Estimated by a model fitted to DFT

When the Mg_Ge–Ag_Ge center in alpha-quartz germanium(IV) oxide [P3_121] is calculated with ML-predicted hybrid DFT (HSE06) (remark: shallow levels aren't counted), the (5-/4-) transition level above the valence band is 4.7 eV.

We ran surrogate hybrid DFT (HSE06) on the Nb_Ga–In_Ga center in beta-gallium sesquioxide (remark: shallow levels aren't counted) and found that its (+/2+) double donor level above the valence band is 2.79 eV.

When the Sc_Hf–B_Zr center in ordered Hf0.5Zr0.5O2 [Pc] (an ordered alloy) is calculated with ML-hybrid DFT (HSE06), the binding energy of the complex (energy released on pairing) for B_Zr′′′ + Sc_Hf′ ⇌ (B_Zr–Sc_Hf)′′′′ is -0.24 eV.

When the C_i–Sc_Y center in C-type yttrium sesquioxide is calculated with estimated hybrid DFT (HSE06), the binding energy of the complex (energy released on pairing) for Sc_Y× + C_i•••• ⇌ (Sc_Y–C_i)•••• is 0.71 eV.

When Ge diffusing interstitially in zirconium(IV) oxide [P4_2/nmc] (tetragonal, neutral charge state) is calculated with ML-predicted hybrid DFT (HSE06), the migration barrier is 1.19 eV.

We ran ML-predicted hybrid DFT (HSE06) on the H_i–Al_W center in 2H-tungsten(IV) selenide and found that its binding energy of the complex (energy released on pairing) for Al_W′′ + H_i• ⇌ (Al_W–H_i)′ is 1.13 eV.

When the Sb_In–Mo_In center in bixbyite diindium trioxide is calculated with ML-hybrid DFT (HSE06), the binding energy of the complex (energy released on pairing) for n-type limit, EF = Ec is -0.39 eV.

When the Si_Zn–O_Se center in zincblende zinc monoselenide is calculated with estimated hybrid DFT (HSE06) (remark: shallow levels aren't counted), the (0/2+) transition level above the valence band is 1.8 eV.

We ran estimated DFT (r2SCAN) on Si migration by the vacancy mechanism in AlAs [F-43m] (zinc-blende, on Al's site, paired with a vacancy of Al, charge -2) and found that its migration barrier is 2.2 eV.

When the W_Hf–C_Hf center in polar orthorhombic hafnium(IV) oxide [Pca2_1] is calculated with estimated hybrid DFT (HSE06), the binding energy of the complex (energy released on pairing) for C_Hf′ + W_Hf× ⇌ (C_Hf–W_Hf)′ is 0.86 eV.

When Zn on Mo's site next to interstitial O in 2H-MoS2 [P63/mmc] is calculated with ML-hybrid DFT (HSE06), the binding energy of the complex (energy released on pairing) for Zn_Mo× + O_i× ⇌ (Zn_Mo–O_i)× is 0.45 eV.

When the Li_i–P_N center in boron nitride [F-43m] is calculated with ML-hybrid DFT (HSE06), the binding energy of the complex (energy released on pairing) for P_N× + Li_i′ ⇌ (P_N–Li_i)′ is 0.91 eV.